* In0.25Ga0.75P/Hg0.0625Mg0.9375S on ZnSe(110): ML-HSE06 + SOC (remark: this method failed a lab check) hole barrier from the first layer into the second 1.86 eV
* CdSe0.125Te0.875/Hg0.5625Mg0.4375Te on Zn0.375Cd0.625Te(001): ML-HSE06 + SOC (remark: this method failed a lab check) hole barrier from the first layer into the second -0.05 eV
* Al0.75Ga0.25Sb/In0.125Ga0.875As0.25Sb0.75 on In0.5625Al0.4375Sb(001): ML-HSE06 + SOC (remark: this method failed a lab check) hole barrier from the first layer into the second -0.35 eV
* Si0.6875Ge0.21875Sn0.09375/Al0.25Ga0.75As0.6875P0.3125 on Ge(110): ML-HSE06 + SOC (remark: this method failed a lab check) hole barrier from the first layer into the second 0.43 eV
* In0.1875Al0.8125Sb/ZnTe on InP(110): ML-HSE06 + SOC (remark: this method failed a lab check) hole barrier from the first layer into the second 0.65 eV
* Ge0.96875Sn0.03125/GaAs on GaAs(001): ML-HSE06 + SOC (remark: this method failed a lab check) hole barrier from the first layer into the second 0.64 eV
* Al0.875Ga0.125Sb/Al0.5Ga0.5As0.25Sb0.75 on InP(001): ML-HSE06 + SOC (remark: this method failed a lab check) hole barrier from the first layer into the second 0.04 eV
* In0.9375Ga0.0625As/In0.375Ga0.625As on GaAs0.5P0.5(110): ML-HSE06 + SOC (remark: this method failed a lab check) hole barrier from the first layer into the second 0.21 eV
* In0.125Ga0.875As/Ge on Ge(001): ML-HSE06 + SOC (remark: this method failed a lab check) hole barrier from the first layer into the second -0.49 eV
* GaAs0.75Sb0.25/GaAs on Al0.625Ga0.375As(001): ML-HSE06 + SOC (remark: this method failed a lab check) hole barrier from the first layer into the second 0.38 eV
* GaAs0.6875Sb0.3125/In0.25Al0.75As0.75P0.25 on AlAs0.6875Sb0.3125(110): ML-HSE06 + SOC (remark: this method failed a lab check) hole barrier from the first layer into the second 0.76 eV
* GaSb/In0.4375Al0.5625Sb on GaSb(110): ML-HSE06 + SOC (remark: this method failed a lab check) hole barrier from the first layer into the second 0.07 eV
* AlP/In0.25Ga0.75As0.4375Sb0.5625 on GaSb(001): ML-HSE06 + SOC (remark: this method failed a lab check) hole barrier from the first layer into the second -0.84 eV
* In0.0625Ga0.9375As0.5P0.5/Al0.5625Ga0.4375As on GaP0.875Sb0.125(110): ML-HSE06 + SOC (remark: this method failed a lab check) hole barrier from the first layer into the second 0.02 eV
* GaSb/Cd0.5Mg0.5S0.3125Se0.3125Te0.375 on InP(001): ML-HSE06 + SOC (remark: this method failed a lab check) hole barrier from the first layer into the second 1.52 eV
* In0.875Al0.125As/In0.75Al0.25As on InAs(001): ML-HSE06 + SOC (remark: this method failed a lab check) hole barrier from the first layer into the second 0.02 eV
* Si0.125Ge0.875/Si0.78125Ge0.21875 on GaP(110): ML-HSE06 + SOC (remark: this method failed a lab check) hole barrier from the first layer into the second 0.70 eV
* Cd0.875Mg0.125Te/Hg0.3125Cd0.625Mg0.0625Te on CdTe(110): ML-HSE06 + SOC (remark: this method failed a lab check) hole barrier from the first layer into the second -0.21 eV
* Al0.6875Ga0.3125P0.8125Sb0.1875/Ge0.875Sn0.125 on Ge(110): ML-HSE06 + SOC (remark: this method failed a lab check) hole barrier from the first layer into the second -1.25 eV
* Hg0.6875Cd0.0625Mg0.25S0.6875Te0.3125/Zn0.375Cd0.625S on InAs(001): ML-HSE06 + SOC (remark: this method failed a lab check) hole barrier from the first layer into the second 0.56 eV
* In0.75Al0.25As/GaAs0.375P0.3125Sb0.3125 on GaAs(110): ML-HSE06 + SOC (remark: this method failed a lab check) hole barrier from the first layer into the second -0.13 eV
* GaAs0.375Sb0.625/In0.375Ga0.625As on GaAs(001): ML-HSE06 + SOC (remark: this method failed a lab check) hole barrier from the first layer into the second 0.64 eV
* Si0.9375Ge0.0625/Si0.125Ge0.875 on GaAs(001): ML-HSE06 + SOC (remark: this method failed a lab check) hole barrier from the first layer into the second -0.46 eV
* InP/Al0.8125Ga0.1875Sb on Zn0.5Cd0.5Te(001): ML-HSE06 + SOC (remark: this method failed a lab check) hole barrier from the first layer into the second -0.41 eV